These calculated values have been blurred a little, so none is exact.

For a gallium–fluorine defect pair (Ga<sub>Si</sub>–F<sub>i</sub>) in 4H-SiC, we find the approximate r²SCAN binding energy of the complex for (Ga<sub>Si</sub>–F<sub>i</sub>)′′ from Ga<sub>Si</sub>′ + F<sub>i</sub>′ (positive if bound) to be -0.26 eV.
For a zirconium–fluorine defect pair (Zr<sub>Si</sub>–F<sub>i</sub>) in α-quartz SiO<sub>2</sub> (remark: Zr_Si–F_i can rearrange into a lower defect; F_i can rearrange into a lower defect), the approximate r²SCAN binding energy of the complex for (Zr<sub>Si</sub>–F<sub>i</sub>)′ from Zr<sub>Si</sub><sup>×</sup> + F<sub>i</sub>′ (positive if bound) is 0.9 eV.
For reference, the approximate r²SCAN lowest total energy found for defects 3.9 Å apart minus that of the nearest pair in the +4 charge state for an oxygen divacancy (V<sub>O</sub>–V<sub>O</sub>) in rutile TiO<sub>2</sub> (P4<sub>2</sub>/mnm, tetragonal) (remark: sensitive to the host's soft mode; v_O–v_O(+4) may not be converged) is about 0.1 eV.
With exchange and correlation described by approximate HSE, the binding energy of the complex for Fermi level in the middle of the gap (positive if bound) for Pt on Si's site next to Zn on Si's site in diamond cubic Si (Fd-3m) is about 1.49 eV.
